Machine-learning estimates, not calculations

Al-terminated LiAlO2 (101) with a Cu3Au (111) overlayer by surrogate r2SCAN+rVV10 (remark: this method failed a lab check: a work of adhesion's change between two substrates) -> work of separation 1.15 J/m²